| Formula | Symmetry | Case | Theory | Result |
|---|---|---|---|---|
| Zr<sub>2</sub>GeO<sub>6</sub> | C2 | - | ML-r2SCAN | static k value 16.3 |
| face-centered cubic ruthenium | - | Ga at infinite dilution | ML-r2SCAN | heat of solution with respect to the pure elemental solute -0.33 eV |